ML-r2SCAN with HSE06 band edges predicts that interstitial H in Ga2O3 in R-3c (remark: further charges may be stable) has a (1+/0) thermodynamic transition level above the valence band edge of 4.57 eV. ML-r2SCAN with HSE06 band edges predicts that Am vacancy in Ca15Am2Mo2O18 in Cmmm (remark: further charges may be stable) has a (1+/0) thermodynamic transition level above the valence band edge of 0.61 eV. ML-DD-RSH-CAM gives Nd on Fe's site in Nd4FeOS6 in P63mc (remark: further charges may be stable; 4f levels left out) a (1+/0) thermodynamic transition level above the valence band edge of 2.24 eV. ML-r2SCAN+rVV10 with HSE06 band edges gives Sn on the In site (SnIn) in orthorhombic indium gallium sulfide (InGaS3) in Cmc2_1 (remark: further charges may be stable) a (1+/0) thermodynamic transition level above the valence band edge of 2.01 eV. ML-r2SCAN with HSE06 band edges gives Cl on the S site (ClS) in tetragonal platinum(II) sulfide (PtS) in P4_2/m (remark: further charges may be stable) a (1+/0) thermodynamic transition level above the valence band edge of 1.20 eV. ML-HSE06 predicts that Gd on the Cs site (GdCs) in orthorhombic cesium bismuth zinc telluride (CsBiZnTe3) in Cmcm (remark: further charges may be stable; 4f levels left out) has a (1+/0) thermodynamic transition level above the valence band edge of 1.02 eV. ML-HSE06 gives In on the Cd site (InCd) in monoclinic Cu2CdGeTe3S in Cm (remark: further charges may be stable) a (1+/0) thermodynamic transition level above the valence band edge of 0.76 eV. ML-HSE06 gives Cd on the Ag site (CdAg) in monoclinic Ag2In2Se3Te in C2 (remark: further charges may be stable) a (1+/0) thermodynamic transition level above the valence band edge of 0.94 eV. ML-HSE06 predicts that F on the O site (FO) in rhombohedral lutetium tungsten oxide (Lu6WO12) in R-3 (remark: further charges may be stable) has a (1+/0) thermodynamic transition level above the valence band edge of 3.50 eV. ML-r2SCAN with HSE06 band edges gives V on Ti's site in TiSn2O4 in P42/mbc (remark: further charges may be stable) a (1+/0) thermodynamic transition level above the valence band edge of 0.41 eV. ML-r2SCAN+rVV10 with HSE06 band edges gives Te on W's site in W3Te2Se4 in P-6m2 (remark: further charges may be stable) a (1+/0) thermodynamic transition level above the valence band edge of 0.43 eV. ML-HSE06 predicts that N on Ge's site in GeO2 in P3221 (remark: further charges may be stable) has a (1+/0) thermodynamic transition level above the valence band edge of 2.72 eV. ML-r2SCAN with HSE06 band edges predicts that Ni on Sn's site in SnNb2O6 in C2/c (remark: further charges may be stable) has a (1+/0) thermodynamic transition level above the valence band edge of 0.42 eV. ML-r2SCAN with HSE06 band edges gives Br on the S site (BrS) in cubic Mg4P6N12S in I-43m (remark: further charges may be stable) a (1+/0) thermodynamic transition level above the valence band edge of 4.34 eV. ML-r2SCAN+rVV10 with HSE06 band edges gives I on Se's site in Bi2Se2S in R-3m (remark: further charges may be stable) a (1+/0) thermodynamic transition level above the valence band edge of 0.86 eV. ML-HSE06 predicts that Cl on the S site (ClS) in cubic hafnium disulfide (HfS2) in Fd-3m (remark: further charges may be stable) has a (1+/0) thermodynamic transition level above the valence band edge of 1.40 eV. ML-HSE06 predicts that Sb on Sn's site in Ba4Sn3O10 in I4/mmm (remark: further charges may be stable) has a (1+/0) thermodynamic transition level above the valence band edge of 3.14 eV. ML-HSE06 predicts that Mg on the Cu site (MgCu) in monoclinic sodium copper oxide (Na4CuO3) in Cc (remark: further charges may be stable) has a (1+/0) thermodynamic transition level above the valence band edge of 1.64 eV. ML-HSE06 gives a vacancy on the O sublattice (VO) in rhombohedral nickel stannate (NiSnO3) in R-3 (remark: further charges may be stable) a (1+/0) thermodynamic transition level above the valence band edge of 2.10 eV. ML-HSE06 predicts that Pm on the Hg site (PmHg) in tetragonal silver mercury aluminum sulfide (AgHg2AlS4) in I-42m (remark: further charges may be stable; 4f levels left out) has a (1+/0) thermodynamic transition level above the valence band edge of 1.55 eV. ML-DD-RSH-CAM gives Sn on In's site in Sr2In2O5 in C2/m (remark: further charges may be stable) a (1+/0) thermodynamic transition level above the valence band edge of 4.25 eV. ML-HSE06 predicts that Nb on the Zr site (NbZr) in monoclinic zirconia (ZrO2) in P2_1/c (remark: further charges may be stable) has a (1+/0) thermodynamic transition level above the valence band edge of 3.69 eV. ML-DD-RSH-CAM gives a vacancy on the Mo sublattice (VMo) in monoclinic yttrium gallium molybdenum oxide (YGaMoO6) in P2_1/c (remark: further charges may be stable) a (1+/0) thermodynamic transition level above the valence band edge of 2.51 eV. ML-HSE06 gives a Te-on-Cd antisite (TeCd) in orthorhombic Cs2CdGeTe4 in Fddd (remark: further charges may be stable) a (1+/0) thermodynamic transition level above the valence band edge of 0.37 eV.